Neural-network predictions for possibly hypothetical materials (not first-principles results).

In₀.₅₆₂₅Al₀.₄₃₇₅P/InAs₀.₈₁₂₅P₀.₁₈₇₅ heterojunction on a (001) InP substrate | ML-HSE06 with spin–orbit coupling (remark: this method failed a lab check) | VBM of the first layer relative to the second layer: -0.6 eV
Al0.625Ga0.375Sb/In0.25Al0.75As on AlAs0.6875Sb0.3125(110) | ML-HSE06 with spin–orbit coupling (remark: this method failed a lab check) | VBM of the first layer relative to the second layer: 1.1 eV
Hg0.6875Zn0.3125Se0.125Te0.875/MgTe on CdTe(110) | ML-HSE06 with spin–orbit coupling (remark: this method failed a lab check) | VBM of the first layer relative to the second layer: 1.0 eV
In₀.₈₁₂₅Al₀.₁₈₇₅As₀.₈₁₂₅P₀.₁₈₇₅/AlP heterojunction on a (001) In₀.₂₅Ga₀.₇₅As substrate | ML-HSE06 with spin–orbit coupling (remark: this method failed a lab check) | VBM of the first layer relative to the second layer: 0.7 eV